Machine-learning estimates, not calculations

According to surrogate r2SCAN+rVV10, neodymium monosulfide (100) deposited on Ru2Si(001) has a work of interfacial separation of 2.41 J m-2.
At the surrogate r2SCAN+rVV10 level, tantalum(110) deposited on zinc aluminate (110) (remark: this method failed a lab check: work of separation) shows a work of interfacial separation of 2.3 J m-2.
According to surrogate r2SCAN+rVV10, platinum(110) deposited on copper germanium selenide (010) (remark: this method failed a lab check: work of separation) has a work of interfacial separation of 2.63 J m-2.
According to surrogate r2SCAN+rVV10, PrHg(100) deposited on Ba2Nb5O9(001) has a work of interfacial separation of 1.94 J m-2.
According to surrogate r2SCAN+rVV10, NdMg2(111) deposited on PdCu3(111) has a work of interfacial separation of 2.69 J m-2.
At the surrogate r2SCAN+rVV10 level, copper disulfide (110) deposited on cubic lead titanate (110) (remark: this method failed a lab check: work of separation) shows a work of interfacial separation of 0.99 J m-2.
According to surrogate r2SCAN+rVV10, lanthanum bismuthide (100) deposited on silver(111) has a work of interfacial separation of 1.27 J m-2.
At the surrogate r2SCAN+rVV10 level, ScNi2(111) deposited on CoPt(001) shows a work of interfacial separation of 4.45 J m-2.
At the surrogate r2SCAN+rVV10 level, TbMg(100) deposited on bismuth oxyfluoride (001) (remark: this method failed a lab check: work of separation) shows a work of interfacial separation of 2.78 J m-2.
At the surrogate r2SCAN+rVV10 level, bismuth(0001) deposited on potassium bismuth sulfide (10-14) (remark: this method failed a lab check: work of separation) shows a work of interfacial separation of 0.33 J m-2.
According to surrogate r2SCAN+rVV10, Fdd2 PtF4(010) on F-43m AgI(100) has a work of interfacial separation of 1.09 J m-2.
At the surrogate r2SCAN+rVV10 level, nickel disilicide (110) deposited on trigonal silicon nitride (10-10) (remark: this method failed a lab check: work of separation) shows a work of interfacial separation of 2.36 J m-2.
According to surrogate r2SCAN+rVV10, SrNbO3(101) deposited on holmium nitride (100) (remark: this method failed a lab check: work of separation) has a work of interfacial separation of 2.9 J m-2.
According to surrogate r2SCAN+rVV10, dicobalt silicide (001) deposited on nickel monosilicide (001) has a work of interfacial separation of 4.05 J m-2.
According to surrogate r2SCAN+rVV10, HoMg(100) deposited on thallium indium disulfide (10-10) (remark: this method failed a lab check: work of separation) has a work of interfacial separation of 2.85 J m-2.
At the surrogate r2SCAN+rVV10 level, cubic carbon(111) deposited on potassium chloride (110) shows a work of interfacial separation of 0.19 J m-2.